Machine-learning estimates, not calculations

Pm-3m FeCo(110) on Pnna BiTaO4(010) | ML-r2SCAN+rVV10 (remark: this method failed a lab check: work of separation) | ideal work of separation: 0.6 J/m^2
tetragonal titanium trialuminide (101) deposited on tetragonal tantalum arsenide (001) | ML-r2SCAN+rVV10 | ideal work of separation: 4.42 J/m^2
Fm-3m Rh(100) on Pnma La2TiO5(001) | ML-r2SCAN+rVV10 (remark: this method failed a lab check: work of separation) | ideal work of separation: 1.68 J/m^2
hexagonal zinc oxide (11-20) deposited on α-SnWO<sub>4</sub> (010) | ML-r2SCAN+rVV10 | ideal work of separation: 0.81 J/m^2
NaCl-type holmium monosulfide (100) deposited on C15 PrMg<sub>2</sub> (100) | ML-r2SCAN+rVV10 | ideal work of separation: 1.27 J/m^2
bcc vanadium (110) deposited on orthorhombic tetraindium tritelluride (010) | ML-r2SCAN+rVV10 (remark: this method failed a lab check: work of separation) | ideal work of separation: 2.04 J/m^2
monoclinic molybdenum dioxide (100) deposited on monoclinic niobium diantimonide (20-1) | ML-r2SCAN+rVV10 | ideal work of separation: 0.93 J/m^2
P21/m HfTe3(001) on R-3m PtCoO2(11-20) | ML-r2SCAN+rVV10 | ideal work of separation: 1.12 J/m^2